Estimates, from a fitted model

Table. ML-estimated hardness [GPa].
Fe3C2 13
Pnma Ag2Cs5Sb3Se9 0.9
RuTe4Au 2.5
Ag2Cu15Pr3SmGe8 4.6
Al2BaSiSe6 3.9
Al-Dy compound Al12Dy 3.2
Ge2Y 3.2
zirconium aluminum tin carbide Zr2Al0.3Sn0.7C 4.3